Learned estimates of DFT results (not simulated directly).

Within ML-r2SCAN+rVV10, Fm-3m Xe(111) on R-3 Zn2SiO4(21-31) (remark: this method failed a lab check) is found to have a work of separation per unit area of 0.21 J m⁻².
Within ML-r2SCAN+rVV10 with HSE06 band edges, CuPd(110) on CaCO3(10−14) (calcite structure) is found to have an n-type barrier height of 4.00 eV.
Within ML-r2SCAN, orthorhombic Ca$_3$Zn$_4$ [Immm, No. 71] is found to have a shear elastic modulus of 15.8 GPa.
Within ML-r2SCAN, monoclinic Sr$_2$(O$_2$)F$_2$ [C2/m, No. 12] is found to have a static dielectric constant of 7.4.
Within ML-r2SCAN+rVV10, the AuAgCl$_4$ homobilayer (remark: this method failed a lab check) is found to have a separation energy per unit area of 0.233 J m⁻².
Within ML-r2SCAN+rVV10 with HSE06 band edges, the Ru(10-10)/single-layer PdSe$_2$ contact (remark: this method failed a lab check) is found to have an n-type barrier height of 1.16 eV.
Within ML-DD-RSH-CAM, H in an interstitial position (H$_{\mathrm{i}}$) in trigonal CaSb$_2$O$_6$ [P-31m, No. 162] (remark: further charges may be stable) is found to have a (0/-) charge transition level above the VBM of 6.39 eV.
HfNF [P21/c] was studied in ML-r2SCAN, where its m$_h$* equals 1.01 m_e.